rhombohedral La₂MgN (R3m) was studied in ML-r²SCAN+rVV10, where its plasma frequency equals 2.60 eV. Within ML-r²SCAN, amorphous SiO2/HfO2 with an oxide layer of 75% Ca and 25% Ta (remark: a learned potential made the glass; this method failed a lab check; the HfO2 is largely crystalline) is found to have a gate threshold voltage shift of -0.703 V. Mn3Ni9Ga4 (P4/mmm) was studied in ML-r²SCAN, where its electron-phonon resistivity at 300 K equals 15.3 uOhm cm. Within ML-r²SCAN+rVV10, tetragonal Tm₄RhTe₃ (I4/mmm) is found to have an incompressibility of 67 GPa. Within ML-r²SCAN, rhombohedral Br₆IrF₁₂ (R3̄) is found to have an incompressibility of 12.9 GPa. Within ML-r²SCAN+rVV10, monoclinic K₅Na₅H₆Br₂Cl₂ (C2/m) is found to have a hole effective mass m_h* of 5.5 m_e. amorphous Mo73Si20Ti7 oxide was studied in ML-r²SCAN with HSE06's shift (remark: a learned potential made the glass; this method failed a lab check), where its estimated band gap energy by the Tauc method equals 4.01 eV. LuTiZnGa3Al10 (P4mm) was studied in ML-r²SCAN, where its electron-phonon resistivity at 300 K equals 13.2 uOhm cm.